Please note that all values here are machine-learned estimates of the indicated method's results, not actual calculations or measurements. Some random noise has been added.

Evaluating the complex binding energy for neutral pair from neutral constituents (energy released on pairing) for an As substitutional neighboring a Cu substitutional in Si with ML-estimated HSE06 gives 1.55 eV.
Estimated complex binding energy for neutral defects (energy cost of separating the pair) for the Cr_La–Ruᵢ complex in A-La₂O₃ (ML-estimated HSE06): 2.8 eV.
Q: What is the ML-estimated HSE06 trapping energy (energy released when the neutral cluster binds one more neutral interstitial) for the complex formed when interstitial Au joins a complex of one vacancy and one S on adjoining lattice sites in diamond-cubic Ge (Fd-3m)? A: 3.9 eV.
The predicted binding energy (positive if they attract) (between neutral defects) for Be on Mg's site next to interstitial Co in MgO (Fm-3m), using ML-estimated HSE06, is 3.5 eV.
Our ML-estimated r2SCAN estimate of the bulk-to-interface segregation energy for the Pt interstitial located at the Si (111)/TaNi2 boundary (remark: an idealized interface) is -2.32 eV.
For the Mo–Hf complex (Mo_i–Hf_i) in B4 ZnO, the ML-estimated HSE06 pair binding energy for neutral pair from neutral constituents (energy released on pairing) is 0.8 eV.
For the Au-Zn pair (Au_Si–Zn_i) in elemental silicon (Si), ML-estimated HSE06 gives the complex binding energy (positive = bound) for neutral pair from neutral constituents as about 1.7 eV.
The table lists the ML-estimated r2SCAN+rVV10 relaxed separation work for an overlayer of Au (001) on PtCoO2 (01-12) (delafossite type) with 12.7 B atoms per square nanometre at the buried interface (remark: this method has passed no lab check, and failed one on pairs that react) as 1.7 J m⁻².
Note that the ML-estimated r2SCAN+rVV10 interfacial work of separation (both surfaces relaxed, impurity retained by the one that binds it more strongly) for Au (111) on BaWO4 (001) (scheelite type) with F at a dose of 1.2e15 cm^-2 where the two meet (remark: this method failed a lab check: a work of adhesion's change between two substrates) is 0.7 J m⁻².
The ML-estimated HSE06 value of the binding energy for neutral pair from neutral constituents (> 0 is attractive) for the Nb-Mn pair ($\mathrm{Nb_{i}}$–$\mathrm{Mn_{i}}$) in zinc-blende ZnSe is about 2.6 eV.
The entry for an interstitial hydrogen atom paired with interstitial oxygen in rhombohedral perovskite LaAlO3 records the ML-estimated HSE06 binding energy (positive if they attract) (between neutral defects) as about 3.7 eV.
For the dopant segregation energy (positive if the dopant prefers the semiconductor interior to every interface site) for the Ag interstitial at the buried interface of Pd3Sn-covered SiGe (001) (remark: an idealized interface), the ML-estimated r2SCAN value is -1.31 eV.
For a C atom occupying a Sr lattice site neighboring the O vacancy in tetragonal TiSrO3 (I4/mcm), ML-estimated HSE06 gives the binding energy (positive if they attract) (between neutral defects) as about 0.9 eV.
